Learned estimates of DFT results for real and hypothetical materials (not calculations)

scandium orthotantalate (ScTaO₄) in P1̄ by ML-r2SCAN → m_e* 2.3 m₀
Rb2LiInAs2 in Ibam by ML-r2SCAN+rVV10 → m_e* 0.18 m₀
C₁₄H₁₃NOS in P2₁ by ML-r2SCAN+rVV10 → m_e* 6 m₀
NaBeInF₄ in P2₁/m by ML-r2SCAN+rVV10 → m_e* 0.8 m₀
CaVTeO₆ in P3̄1c by ML-r2SCAN → m_e* 10 m₀
MnSnF₄ in C2/c by ML-r2SCAN+U → m_e* 0.8 m₀
FrScMo₂O₈ in P3̄m1 by ML-r2SCAN → m_e* 1.5 m₀
Sr3Sc2NbAl9O22 in P21 by ML-r2SCAN → m_e* 10 m₀
BaTh(PO₄)₂ in C2/c by ML-r2SCAN → m_e* 24 m₀
BaCuN in C2/c by ML-HSE06 + SOC → m_e* 0.4 m₀
KHgBeF6 in C2 by ML-r2SCAN → m_e* 21 m₀
CaSn2Se3 in P-3m1 by ML-r2SCAN+rVV10 → m_e* 0.23 m₀
Rb₆BeBr₈ in Fm3̄m by ML-r2SCAN+rVV10 → m_e* 0.4 m₀
PbSe2Cl2 in C2/m by ML-r2SCAN+rVV10 → m_e* 0.6 m₀
Mo₁₅H₁₄F₃P₃O₃ in P1̄ by ML-r2SCAN+rVV10 → m_e* 4 m₀
Ba₄HfThZrTiS₁₂ in Pc by ML-r2SCAN+rVV10 → m_e* 1.0 m₀
barium fluoride bromide (BaBrF) in P4/nmm by ML-r2SCAN → m_e* 0.5 m₀
Pb6Sb2O13 in Imm2 by ML-r2SCAN → m_e* 0.9 m₀
KNaTiF₆ in I4mm by ML-r2SCAN → m_e* 35 m₀
La₃ScO₆ in P2₁/c by ML-r2SCAN → m_e* 2.1 m₀
Rb₂CeBr₄Cl₂ in C2/m by ML-r2SCAN+rVV10 → m_e* 44 m₀
Ra₄CaZr₅O₁₅ in I4̄2m by ML-r2SCAN → m_e* 0.6 m₀
magnesium hexafluorogermanate (MgGeF₆) in Fm3̄m by ML-r2SCAN → m_e* 0.6 m₀
Ac₈Pa₃TaFe₄N₂₄ in P2₁/c by ML-r2SCAN → m_e* 2.1 m₀
C₁₀H₁₆N₆S in P1̄ by ML-r2SCAN+rVV10 → m_e* 6 m₀
Na8Ga5H15 in Fd-3 by ML-r2SCAN → m_e* 1.1 m₀
Ba2TmCu3O6 in P4/mmm by ML-r2SCAN → m_e* 1.0 m₀
KZnFeO6 in P312 by ML-r2SCAN → m_e* 7 m₀
K₄UTa₃O₁₂ in Im3̄m by ML-r2SCAN+rVV10 → m_e* 0.9 m₀
AgHfF7 in Pnma by ML-r2SCAN → m_e* 2.5 m₀
Tl3MnI5 in I4/mcm by ML-r2SCAN+U+rVV10 → m_e* 1.0 m₀
Sm₃ScO₆ in P2₁/m by ML-r2SCAN+rVV10 → m_e* 1.1 m₀